These calculated values have been blurred a little, so none is exact

monoclinic HfO2, Ca at a site normally held by Hf and substitutional F on the O site on neighbouring sites; approximate HSE06 (remark: the host may rearrange around Ca_Hf–F_O(+1); the host may rearrange around Ca_Hf(0)); stabilization energy of the pair in Ca_Hf(0) + F_O(+1) → Ca_Hf–F_O(+1): 0.67 eV
hexagonal GaN, one N atom in an interstitial position next to a single Mn atom replacing Ga; approximate HSE06; binding energy (Fermi level at mid-gap): 1.71 eV
4H-carborundum (space group P6₃mc, #186), vanadium at the silicon position; approximate hybrid DFT (HSE06); ε(+/0) − Ev: 1.36 eV